Properties predicted by machine learning for known or invented materials.

With ML-r²SCAN, we obtain for RhCu4Au3 (space group I4/mmm) a shear modulus of 45.5 GPa.

Calculations on the (11-1) surface of CaPbSiO5 (space group C2/c) with ML-r²SCAN yield a surface energy of 0.97 J/m².

With ML-r²SCAN+rVV10, we obtain for GeOF2 (space group P21) a mean electron mass of 0.62 electron masses.

With ML-r²SCAN, we obtain for amorphous Co60Fe22Hf18 alloy (remark: a learned potential made the glass) a density of 10.31 g/cm³.

With ML-r²SCAN+rVV10, we obtain for Ir(111) on CoSi(110) (FeSi structure) (remark: this method failed a lab check) a work of separation of 4.12 J/m².

Calculations on a Ni dopant on a Cu site in Tb3CuSiSe7 (space group P63) with ML-r²SCAN+rVV10 with HSE06 band edges (remark: further charges may be stable; 4f levels left out) yield a transition level above valence band (0/-1) of 1.87 eV.

Calculations on Ba3NdInO6 (space group R-3c) with ML-HSE yield an electronic permittivity of 3.90.

With ML-r²SCAN, we obtain for a neutral Ho-site vacancy in HoBeSi (space group P-6m2) (Ho-rich conditions) a defect formation energy of 4.44 eV.

With ML-r²SCAN+rVV10, we obtain for FrCeS2 (space group R-3m) a bulk modulus of 40.5 GPa.

Calculations on Th4BiH10C8Br3N2 (space group P-1) with ML-r²SCAN+rVV10 yield a mean electron mass of 3.3 electron masses.

Calculations on Ba3CaIn3GaCu8 (space group C2) with ML-r²SCAN yield a bulk modulus of 47.8 GPa.

With ML-r²SCAN, we obtain for Ca2Mg2MnSb2Te8 (space group R-3m) a bulk modulus of 41.4 GPa.